Estimates from a network trained on simulations for materials that may not exist (not simulated directly)

ML-r²SCAN run on BiAg5F8 in I-4m2 finished: longitudinal elastic wave velocity (vl) = 3.37 km/s
ML-r²SCAN run on Y3AlV2Zn2Si3Rh6 in P-62m (remark: probably metallic, and in good metals electrons carry most of the heat) finished: minimum lattice thermal conductivity = 0.97 W/(m K)
ML-r2SCAN + SOC run on Tl4CsBr5 in R-3m finished: magnitude of the conduction-band spin splitting = 0.0 meV
ML-r²SCAN run on RbAg(SbO3)2 in P21/c finished: elastic stiffness constant C13 = 48 GPa